A fitted model's guesses (not simulated directly).

1. Ca2Pt10H (Cmm2), (010) surface: an ML model of the study of adsorption in HSE06 (starting from r2SCAN's structures) adsorption energy of H by HSE06 -0.99 eV
2. orthorhombic Ba₃Hg₂O₅(121) surface (Immm): an ML model of the study of adsorption in HSE06 (starting from r2SCAN's structures) adsorption energy of OH by HSE06 1.10 eV
3. trigonal IrCu₂Ga(011̄8) surface (P3m1): an ML model of the study of adsorption in HSE06+D4 (starting from r2SCAN's structures) adsorption energy of H by HSE06+D4 -0.81 eV
4. hexagonal LaCo₃Si₂(112̄0) surface (P6/mmm): an ML model of the study of adsorption in HSE06+D4 (starting from r2SCAN+rVV10's structures) adsorption energy of CO by HSE06+D4 -2.74 eV
5. FeNb3O9 (P21/m), (10-1) surface: ML-r2SCAN adsorption energy of H by r2SCAN -0.14 eV
6. tetragonal NiPd₂Cu(101) surface (P4/mmm): an ML model of the study of adsorption in HSE06+D4 (starting from r2SCAN's structures) adsorption energy of CO by HSE06+D4 -1.92 eV
7. Re3Te (P42/n), (110) surface: an ML model of the study of adsorption in HSE06 (starting from r2SCAN's structures) adsorption energy of CO by HSE06 -1.23 eV
8. cubic Mn₃Fe₈Si₅(110) surface (Pm3̄m): ML-RPBE adsorption energy of C by RPBE 1.43 eV
9. LaYSe3 (P1), (-111) surface: ML-RPBE adsorption energy of H by RPBE 0.77 eV
10. rhombohedral YRh₃H₆(011̄2) surface (R32): ML-RPBE adsorption energy of C by RPBE 2.87 eV
11. orthorhombic LaVO₃ (lanthanum vanadium trioxide) (Pnma), (210) surface plane: an ML model of the study of adsorption in HSE06+D4 (starting from r2SCAN's structures) adsorption energy of H by HSE06+D4 -0.39 eV
12. tetragonal Nd₂AsS(001) surface (I4₁/amd): ML-RPBE adsorption energy of N by RPBE 0.75 eV
13. Ti₂AlN MAX phase(0001) surface: an ML model of the study of adsorption in HSE06 (starting from r2SCAN's structures) adsorption energy of O by HSE06 -3.48 eV
14. Ho2GeTe (I41/amd), (001) surface: an ML model of the study of adsorption in HSE06+D4 (starting from r2SCAN's structures) adsorption energy of H by HSE06+D4 0.07 eV
15. YbB2 (P6/mmm), (10-11) surface: ML-RPBE adsorption energy of CO by RPBE -1.80 eV
16. tetragonal HfNbSn(001) surface (I4/mmm): ML-RPBE adsorption energy of CO by RPBE -0.83 eV
17. hexagonal Dy₃GaSn₄(101̄1) surface (P6̄): an ML model of the study of adsorption in HSE06+D4 (starting from r2SCAN's structures) adsorption energy of H by HSE06+D4 -0.42 eV
18. cubic Co₂TiIn(110) surface (Fm3̄m): ML-RPBE adsorption energy of H by RPBE -0.77 eV
19. La2RhZn6 (P-3m1), (10-10) surface: ML-r2SCAN adsorption energy of S by r2SCAN -2.57 eV
20. monoclinic Ac₂Ni₂O₅(421̄) surface (C2/c): ML-RPBE adsorption energy of H by RPBE -0.77 eV
21. cubic Ta₇WGe₁₆(100) surface (F4̄3m): ML-r2SCAN adsorption energy of F by r2SCAN -1.39 eV
22. orthorhombic GaRhSi₂(112) surface (Pmc2₁): an ML model of the study of adsorption in HSE06 (starting from r2SCAN+rVV10's structures) adsorption energy of CO by HSE06 -1.10 eV
23. rhombohedral Al₂GeTe(0001) surface (R3̄m): ML-RPBE adsorption energy of H by RPBE 0.79 eV
24. monoclinic Y₄B₃(101̄) surface (C2/m): ML-r2SCAN adsorption energy of H by r2SCAN -1.13 eV